Ge1 Mg2 (Fm-3m, cubic), As$_{Ge}$ / ML-r²SCAN with HSE06 band edges (remark: further charges may be stable) / (+1/0) thermodynamic transition level above the valence band edge 0.52 eV
B2 Bi1 F1 O4 (P3$_{2}$, trigonal), S$_{F}$ / ML-HSE06 hybrid DFT (remark: further charges may be stable) / (+1/0) thermodynamic transition level above the valence band edge 1.96 eV
TlVO(SO4)2 (P212121), F on O's site / ML-r²SCAN with HSE06 band edges (remark: further charges may be stable) / (+1/0) thermodynamic transition level above the valence band edge 1.66 eV
Cu4 P10 Sn1 (P2$_{1}$, monoclinic), S$_{P}$ / ML-r²SCAN with HSE06 band edges (remark: further charges may be stable) / (+1/0) thermodynamic transition level above the valence band edge 1.19 eV
Ga1 P1 Si1 Sr2 (P2$_{1}$/m, monoclinic), Va$_{P}$ / ML-HSE06 hybrid DFT (remark: further charges may be stable) / (+1/0) thermodynamic transition level above the valence band edge 0.43 eV
Ge3 P4 (P-43m, cubic), Ge$_{P}$ / ML-DD-RSH-CAM (remark: further charges may be stable) / (+1/0) thermodynamic transition level above the valence band edge 0.27 eV
ZnP2 (P43212), P vacancy / ML-DD-RSH-CAM (remark: further charges may be stable) / (+1/0) thermodynamic transition level above the valence band edge 0.95 eV
Mg3 N4 W1 (Pmn2$_{1}$, orthorhombic), W$_{Mg}$ / ML-r²SCAN with HSE06 band edges (remark: further charges may be stable) / (+1/0) thermodynamic transition level above the valence band edge 3.25 eV
Ag1 Cu1 Hg1 S4 Si1 (I-4, tetragonal), As$_{Si}$ / ML-r²SCAN with HSE06 band edges (remark: further charges may be stable) / (+1/0) thermodynamic transition level above the valence band edge 1.22 eV
Ca2 Hf4 Se3 Te7 (Fm-3m, cubic), Va$_{Te}$ / ML-r²SCAN+rVV10 with HSE06 band edges (remark: further charges may be stable) / (+1/0) thermodynamic transition level above the valence band edge 1.04 eV
Y3Au3Sn4 (I-43d), interstitial Au / ML-r²SCAN with HSE06 band edges (remark: further charges may be stable) / (+1/0) thermodynamic transition level above the valence band edge 0.70 eV
Cr1 O3 (Ama2, orthorhombic), As$_{Cr}$ / ML-r²SCAN+rVV10 with HSE06 band edges (remark: further charges may be stable) / (+1/0) thermodynamic transition level above the valence band edge 1.60 eV
Ba1 Mo1 O4 (I4$_{1}$/a, tetragonal), Cl$_{O}$ / ML-HSE06 hybrid DFT (remark: further charges may be stable) / (+1/0) thermodynamic transition level above the valence band edge 3.62 eV
ordered In$_{0.5}$Al$_{0.5}$Sb (P-4m2, tetragonal), Si$_{Al}$ / ML-DD-RSH-CAM (remark: further charges may be stable) / (+1/0) thermodynamic transition level above the valence band edge 1.24 eV
BeZn2(VO4)2 (P21/c), Zn on Be's site / ML-r²SCAN with HSE06 band edges (remark: further charges may be stable) / (+1/0) thermodynamic transition level above the valence band edge 0.71 eV
Ag1 O1 Se1 Y1 (P4/nmm, tetragonal), Va$_{O}$ / ML-r²SCAN with HSE06 band edges (remark: further charges may be stable) / (+1/0) thermodynamic transition level above the valence band edge 1.73 eV
F1 O1 Y1 (R-3m, rhombohedral), Zr$_{Y}$ / ML-r²SCAN with HSE06 band edges (remark: further charges may be stable) / (+1/0) thermodynamic transition level above the valence band edge 5.52 eV
N2 O3 Sn3 (Cm, monoclinic), H$_{O}$ / ML-r²SCAN with HSE06 band edges (remark: further charges may be stable) / (+1/0) thermodynamic transition level above the valence band edge 1.91 eV
BaMg2As2 (P-3m1), interstitial Ba / ML-r²SCAN+rVV10 with HSE06 band edges (remark: further charges may be stable) / (+1/0) thermodynamic transition level above the valence band edge 1.65 eV
Ge1 In1 Se1 (R-3m, rhombohedral), As$_{Se}$ / ML-r²SCAN+rVV10 with HSE06 band edges (remark: further charges may be stable) / (+1/0) thermodynamic transition level above the valence band edge 0.01 eV
N6 Sr1 (P2$_{1}$/m, monoclinic), Sr$_{N}$ / ML-DD-RSH-CAM (remark: further charges may be stable) / (+1/0) thermodynamic transition level above the valence band edge 4.12 eV
Mo1 O4 Sr1 (P2/c, monoclinic), La$_{Sr}$ / ML-HSE06 hybrid DFT (remark: further charges may be stable) / (+1/0) thermodynamic transition level above the valence band edge 3.70 eV
Ca1 O8 Sr1 W2 (I-4, tetragonal), O$_{i}$ / ML-HSE06 hybrid DFT (remark: further charges may be stable) / (+1/0) thermodynamic transition level above the valence band edge 1.09 eV
As3 Cd2 P1 Sn2 (C2, monoclinic), Va$_{P}$ / ML-r²SCAN+rVV10 with HSE06 band edges (remark: further charges may be stable) / (+1/0) thermodynamic transition level above the valence band edge 0.38 eV